Note: every value here is a machine-learned estimate of the named method's result; none was calculated or measured. Some random noise has been added.

If you need the bulk-to-interface segregation energy for Au on Si(110) with Al on a host lattice site at the interface (remark: an idealized interface), surrogate r2SCAN gives about -1.0 eV.
We report the surrogate HSE06 pairing energy for neutral defects (> 0 is attractive) for a Sb substitutional on Ge next to a Ni substitutional on Ge in rutile germania as 2.7 eV.
Entry for molybdenum at a substitutional site complexed with vanadium at a substitutional site in Ge: surrogate HSE06 E$_{bind}$ for neutral pair from neutral constituents (positive if bound) = about 2.2 eV.
Going by surrogate r2SCAN, the best-site segregation energy for a single N atom replacing Si where PdSi meets SiGe(110) (remark: an idealized interface) should be -2.8 eV.
For a system consisting of S at an interstitial site added to a cluster of two Be substituted next to a vacancy in diamond cubic silicon (#227), the surrogate HSE06 attachment energy (one extra neutral interstitial joining a neutral cluster, positive if bound) is 5.76 eV.
With exchange and correlation described by surrogate r2SCAN, the segregation energy (final minus initial energy as the dopant leaves the semiconductor interior for the best interface site) for the N_Si substitutional defect at an interface site in the TiRu (relaxed from COD 1537946)/Si(001) stack (remark: an idealized interface) is about -1.9 eV.
Checked the surrogate HSE06 vacancy-dopant cluster binding energy (amount by which the neutral cluster lies below all its isolated neutral parts) for a complex of one vacancy and one C and two Ga on adjoining lattice sites in diamond-cubic Ge (Fd-3m) and got about 0.7 eV.
For a W–Fe defect pair (W_i–Fe_i) in cubic cadmium(II) telluride, the binding energy of the complex (positive if bound) for neutral pair from neutral constituents expected from surrogate HSE06 is 3.5 eV.
Surrogate r²SCAN+rVV10 puts the work of separation for W(110) deposited over a sheet density of 1.4e15 B atoms per cm² on Ni₂Si(210) (remark: this method has passed no lab check, and failed one on pairs that react) at 3.8 J/m².
If you need the relaxed work of separation for an interface holding 4.3e14 H atoms per square centimetre between Cu(001) and TaB(111) (remark: this method has passed no lab check, and failed one on pairs that react), surrogate r²SCAN+rVV10 gives 2.98 J/m².
The surrogate r2SCAN functional places the interface segregation energy (lowest-energy interface site minus semiconductor bulk site) for the Se-on-Si substitution at the boundary between Si(110) and a film of La (fcc) (remark: an idealized interface) at about -3.6 eV.
The total neutral-cluster binding energy that surrogate HSE06 assigns to the SbAl3V cluster in diamond-cubic Ge (Fd-3m) is 3.0 eV.
This section concerns Ag(111) bonded to PtCoO₂(011̄2) with a sheet density of 1.0e15 H atoms per cm² in between (remark: this method has passed no lab check, and failed one on pairs that react), whose interfacial work of separation in surrogate r²SCAN+rVV10 is 1.4 J/m².
Evaluating the relaxed work of separation (impurity left on the energetically preferred surface) for the In(101)/TiSi-ended Ti₅Si₃(101̄1) stack with O at 1.17 monolayer coverage between the layers (remark: not checked against measurements) with surrogate r2SCAN gives about 0.2 J/m².
When a vacancy decorated with one Bi and two Ga on adjacent substitutional sites in diamond-cubic Ge (Fd-3m) is treated with surrogate HSE06, the total binding energy (neutral cluster relative to all its separate neutral parts, positive if bound) is 3.2 eV.
Q: What is the surrogate HSE06 association energy (isolated defects minus complex) for neutral pair from neutral constituents for La on Si's site next to interstitial Zn in diamond cubic Si (Fd-3m)? A: about 2.64 eV.
The table lists the surrogate HSE06 total binding energy for a vacancy with one Be and three Zn on neighbouring lattice sites in diamond-cubic Ge (Fd-3m, cubic) (remark: all defects neutral) as 3.88 eV.
For Li(110) on ZnO(101̄0) with 9.0 atoms/nm² of P where the two meet (remark: not checked against measurements), the relaxed adhesion energy (work per area to split the interface, minimized over which surface keeps the impurity) at the surrogate r2SCAN level of theory is 1.2 J/m².
